Estimates for ideal, clean interfaces

ML-r2SCAN+rVV10 run on tetragonal SmSF(001)/monoclinic AlNbO4(001) finished: work of separation = 0.42 J/m²
ML-r2SCAN+rVV10 run on cubic BaZrO3(110)/tetragonal ZrO2(001) finished: work of separation = 2.11 J/m²
ML-r2SCAN+rVV10 run on orthorhombic Cu2SnTe3(101)/rhombohedral Sb(0001) finished: work of separation = 0.51 J/m²
ML-r2SCAN+rVV10 run on Cmcm ScGe(111) on Pm-3m YbIn(100) finished: work of separation = 1.79 J/m²
ML-r2SCAN+rVV10 run on hexagonal Ti(0001)/orthorhombic Ir3Si4(100) finished: work of separation = 4.45 J/m²
ML-r2SCAN+rVV10 run on P42/mnm MoO2(001) on I4/mcm Zr2Si(001) finished: work of separation = 4.46 J/m²
ML-r2SCAN+rVV10 run on cubic Pd3Sn(110)/cubic UO3(110) (remark: this method failed a lab check: work of separation) finished: work of separation = 1.1 J/m²
ML-r2SCAN+rVV10 run on tetragonal ZnF2(100)/tetragonal InGaSb2(001) [zincblende (100)] finished: work of separation = 0.45 J/m²